{"formula": "lead metasilicate", "sg": "R3m", "xc": "ML-r2SCANh", "volume [Å³/atom]": 11.6}